Surrogate-model predictions

[ML-estimated r²SCAN+rVV10] Gd2BiO2(001)/DyNiSb(100) interface (remark: this method failed a lab check: work of separation): work of separation = 2.1 J/m²
[ML-estimated r²SCAN+rVV10] I4/mmm Na2HgO2(001) on P42/mnm SnO2(110): work of separation = 0.6 J/m²
[ML-estimated r²SCAN+rVV10] InPO4(010)/Ca2SiO4(100) interface: work of separation = 0.8 J/m²
[ML-estimated r²SCAN+rVV10] CuZn(110) coating on ThO2(111) (remark: this method failed a lab check: a work of adhesion's change between two substrates): work of separation = 0.8 J/m²
[ML-estimated r²SCAN+rVV10] BaMoO3(100)/Ti2N(110) interface: work of separation = 4.1 J/m²
[ML-estimated r²SCAN+rVV10] Fm-3m InTe(110) on Pnnm In4Te3(010) (remark: this method failed a lab check: work of separation): work of separation = 0.4 J/m²
[ML-estimated r²SCAN+rVV10] AgBr(100)/La2O2Te(102) interface: work of separation = 0.7 J/m²
[ML-estimated r²SCAN+rVV10] Ba2CaWO6(001)/KDyS2(10-14) interface: work of separation = 1.2 J/m²
[ML-estimated r²SCAN+rVV10] NaRhO2(0001)/Ge2ON2(110) interface: work of separation = 1.4 J/m²
[ML-estimated r²SCAN+rVV10] Nb3Sn(100)/BiGaO3(001) interface (remark: this method failed a lab check: work of separation): work of separation = 2.2 J/m²
[ML-estimated r²SCAN+rVV10] Im-3m Cs(100) on Fd-3m LaRh2(100): work of separation = 1 J/m²
[ML-estimated r²SCAN+rVV10] Pm-3m MgAu(110) on Pm-3n Nb3Sn(110): work of separation = 2.9 J/m²
[ML-estimated r²SCAN+rVV10] Nb(111)/Ir(100) interface: work of separation = 5.6 J/m²
[ML-estimated r²SCAN+rVV10] Ga(010) coating on Ga-terminated Ti2GaC(0001) (remark: this method has passed no lab check, and failed one on pairs that react): work of separation = 2.1 J/m²
[ML-estimated r²SCAN+rVV10] MnPS3(001)/AlN(10-10) interface: work of separation = 0.6 J/m²
[ML-estimated r²SCAN+rVV10] body-centered cubic W(110)/Nb3Au(110) interface: work of separation = 5.2 J/m²